Approximate values from a learned model for materials that may not exist (not first-principles results):

We ran ML-HSE06+SOC on the interface of In₀.₁₈₇₅Al₀.₃₇₅Ga₀.₄₃₇₅As with Al₀.₂₅Ga₀.₇₅As₀.₆₂₅Sb₀.₃₇₅ grown on InP(001) (remark: this method failed a lab check) and found that its conduction band offset Ec(Al₀.₂₅Ga₀.₇₅As₀.₆₂₅Sb₀.₃₇₅) − Ec(In₀.₁₈₇₅Al₀.₃₇₅Ga₀.₄₃₇₅As) is 0.12 eV.
When the interface of In₀.₀₆₂₅Al₀.₃₁₂₅Ga₀.₆₂₅N with AlₓGa₁₋ₓN (x = 0.25) grown on ZnO(10−10) is calculated with ML-HSE06+SOC (remark: this method failed a lab check), the conduction band offset Ec(Al₀.₂₅Ga₀.₇₅N) − Ec(In₀.₀₆₂₅Al₀.₃₁₂₅Ga₀.₆₂₅N) is 0.09 eV.